ML estimates for known or invented materials (not first-principles results)

Calculations on CoCuNi6 (R-3m, No. 166) with ML-r²SCAN yield a density of states at the Fermi energy including spin-orbit interaction of 1.0 per eV per atom. With ML-r2SCAN+rVV10, we obtain for P42/mnm ZnF2 (101)/R-3m TlSbTe2 (11-20) an interface dipole Δ of 0.8 eV. Calculations on C15Cl5Cs15O4 (P-1, No. 2) with ML-r2SCAN+rVV10 yield a cell volume per atom of 28 Å³ per atom. Calculations on MoPt6As (R-3m) with ML-r²SCAN yield a cell volume per atom of 16 Å³ per atom.